# Approximate values from a learned model for possibly hypothetical materials (not calculations)

When amorphous Si33.4Ga8.9O12.7N45 is calculated with ML-DFT-r2SCAN (remark: a learned potential made the glass), the static dielectric constant is 8.8.

We ran ML-DFT-r2SCAN on amorphous Ge51S33Te16 (remark: a learned potential made the glass) and found that its static dielectric constant is 22.9.